Within ML-DFT (r2SCAN), melt-quenched amorphous FeTiTa (atomic ratio Fe:Ti:Ta = 77:20:3) (remark: a learned potential made the glass) is found to have a formation energy of 0.05 eV/atom.
glassy GeAsSe (atomic ratio Ge:As:Se = 27:10:63) was studied in ML-r²SCAN+rVV10 (remark: a learned potential made the glass), where its formation energy equals -0.16 eV/atom.
Within ML-r²SCAN+rVV10, amorphous Si68B16Ti16 oxide (remark: a learned potential made the glass) is found to have a formation energy of -2.95 eV/atom.
melt-quenched amorphous CoLuSi (atomic ratio Co:Lu:Si = 71:21:8) was studied in ML-DFT (r2SCAN) (remark: a learned potential made the glass), where its formation energy equals -0.14 eV/atom.